Cd3Be3S8 (P-3)
functional: ML-r²SCAN
estimated change in band gap per unit volumetric strain: 0.1 eV

CuMoS2 (Pc)
functional: ML-r2SCAN+rVV10
interband ε_2 at 1.25 eV: 4.2

Mo3W4V (Pmmm)
functional: ML-r²SCAN
reflectance at 450 nm: 55 %

Sn7Ba2TeS9 (Pm-3n)
functional: ML-r2SCAN+rVV10
cohesive energy (E_coh): 3.9 eV per atom